Machine-learning estimates, not calculations

formula, theory, remark, work of separation [J/m^2]
orthorhombic NbB(010) covered by cubic LaH2(111), ML-estimated r2SCAN+rVV10, -, 2.57
orthorhombic V6Si5(010) covered by A15 Nb3Au(100), ML-estimated r2SCAN+rVV10, -, 4.93
rhombohedral NaLuS2(10-14) covered by cubic TaIr3(110), ML-estimated r2SCAN+rVV10, this method failed a lab check: work of separation, 2.34
Pm-3m LaPd3(100) on R-3m RbHoSe2(0001), ML-estimated r2SCAN+rVV10, this method failed a lab check: work of separation, 0.49